Estimated by a model fitted to DFT

| Formula | Theory | Remark | Work of separation [J/m²] |
|---|---|---|---|
| RuSe2(100)/InGaP2(112) [zincblende (110)] interface | ML-predicted r2SCAN+rVV10 | - | 0.93 |
| CuS(0001)/LaCd(110) interface | ML-predicted r2SCAN+rVV10 | - | 2.52 |
| Ni3Sn4(001)/monoclinic ZrO2(111) interface | ML-predicted r2SCAN+rVV10 | this method failed a lab check: work of separation | 0.77 |
| BaNb7O9(001)/Cr(110) interface | ML-predicted r2SCAN+rVV10 | - | 1.88 |